Estimates, from a fitted model

Columns: ML-estimated band-gap energy [eV]; ML-estimated Debye temperature [K]
Ba1 Na2 O4 Ru1 [I-42m, tetragonal]: 0.95, 317
Ag1 As2 In3 Se2: 0.50, 204
Rb3Cd(BH2)5: 4.63, 255
Ga1 La3 Se6: 1.75, 234
Ce4 O4 Te3 [Amm2, orthorhombic]: 1.37, 244
CuAgHgGeS4: 1.42, 232
BaS1.8Se0.2: 2.46, 208
LiIn3(ClS2)2: 2.59, 234
Ag2CdGe2S5.3Se0.7: 2.21, 218
Ba5 In4 O11: 2.84, 298
K3 O4 Sb1 [R3c, rhombohedral]: 3.70, 297
Ag0.85Na0.15Br [Fm-3m, cubic]: 2.54, 144
Ge4 In2 Ir4 Si1: 0.39, 271
Al0.65Ga0.35N [P63mc, hexagonal]: 4.86, 790
Rb3N: 1.06, 103
Ga0.9Ge0.1Se: 1.96, 238
K6Ta3NbS25: 1.98, 204
Ag0.9Cu0.1SbSe2: 0.95, 176
YH1.6S0.028O0.672 [Fm-3m]: 2.75, 485
DyMg3Cu4AsO7: 2.40, 424
NdBa3AlO6: 4.82, 341
S5 Se1 Sr6: 4.02, 308
Ba2 Na3 Nd9 S27 Sn7: 1.92, 259
GaSe0.5Te0.5: 1.67, 193
Ag2 Sn1 Te4 Zn1: 0.78, 172
Ba1 Be2 P2 [P-3m1, trigonal]: 1.23, 438
As2 Gd4 Rb4 S23 Sb4: 2.13, 207
Pr1.2La0.8Ru2O7: 0.35, 431
Ge3 Li6 S18 Tm4 Zn3: 3.00, 316
Cl6 Pb1 Rb4: 4.30, 147
Y0.4Nd1.6HfSe5: 0.92, 238
Ag2 Ge1 Se4 Sr1: 1.38, 176